At the ML-r²SCAN+rVV10 level, monolayer PbI2 on Ir(110) shows an unrelaxed work of adhesion of 1.3 J m⁻².
At the ML-r²SCAN+rVV10 level, ML GaSe supported on Ag(111) shows an unrelaxed work of adhesion of 0.5 J m⁻².
At the ML-r²SCAN+rVV10 level, monolayer GaTe on TiC(100) shows an unrelaxed work of adhesion of 0.4 J m⁻².
According to ML-r²SCAN+rVV10, ML BiOI supported on In(101) has an unrelaxed work of adhesion of 0.3 J m⁻².
At the ML-r²SCAN+rVV10 level, ML ZrNCl supported on ZrSiSe shows an unrelaxed work of adhesion of 0.2 J m⁻².
According to ML-r²SCAN+rVV10, monolayer WSSe (S side down) on HfN(100) has an unrelaxed work of adhesion of 1.4 J m⁻².
According to ML-r²SCAN+rVV10, ML WS2 supported on Cr(110) has an unrelaxed work of adhesion of 1.7 J m⁻².
According to ML-r²SCAN+rVV10, ML phosphorene supported on AuAl2(111) has an unrelaxed work of adhesion of 1.0 J m⁻².
According to ML-r²SCAN+rVV10, monolayer PtSe2 on VTe2 has an unrelaxed work of adhesion of 0.3 J m⁻².
At the ML-r²SCAN+rVV10 level, ML α-In2Se3 (octahedral In down) supported on Mg(10-10) shows an unrelaxed work of adhesion of 2.4 J m⁻².
At the ML-r²SCAN+rVV10 level, monolayer WSi2N4 on In(001) shows an unrelaxed work of adhesion of 0.3 J m⁻².
At the ML-r²SCAN+rVV10 level, ML α-In2Se3 (octahedral In down) supported on Y(10-10) shows an unrelaxed work of adhesion of 6.3 J m⁻².
According to ML-r²SCAN+rVV10, ML HfS2 supported on Ir(110) has an unrelaxed work of adhesion of 2.1 J m⁻².
According to ML-r²SCAN+rVV10, ML ZrSe2 supported on Ir(100) has an unrelaxed work of adhesion of 1.8 J m⁻².
At the ML-r²SCAN+rVV10 level, ML GaS supported on Pb(110) shows an unrelaxed work of adhesion of 0.3 J m⁻².
At the ML-r²SCAN+rVV10 level, ML PdSe2 supported on Nb2CS2 shows an unrelaxed work of adhesion of 0.3 J m⁻².
At the ML-r²SCAN+rVV10 level, monolayer PdS2 on Mo(100) shows an unrelaxed work of adhesion of 5.9 J m⁻².
At the ML-r²SCAN+rVV10 level, ML SnS supported on NbSe2 shows an unrelaxed work of adhesion of 0.4 J m⁻².
At the ML-r²SCAN+rVV10 level, ML BiOI supported on Rh(110) shows an unrelaxed work of adhesion of 1.1 J m⁻².
According to ML-r²SCAN+rVV10, ML phosphorene supported on RuO2(110) has an unrelaxed work of adhesion of 2.1 J m⁻².
According to ML-r²SCAN+rVV10, monolayer ZrSe2 on 1T-TaSe2 has an unrelaxed work of adhesion of 0.3 J m⁻².
At the ML-r²SCAN+rVV10 level, ML Sb2Te3 supported on Ti(0001) shows an unrelaxed work of adhesion of 4.0 J m⁻².
At the ML-r²SCAN+rVV10 level, monolayer MoS2 on Ta2Se shows an unrelaxed work of adhesion of 0.4 J m⁻².
At the ML-r²SCAN+rVV10 level, ML BiOBr supported on Au(110) shows an unrelaxed work of adhesion of 0.5 J m⁻².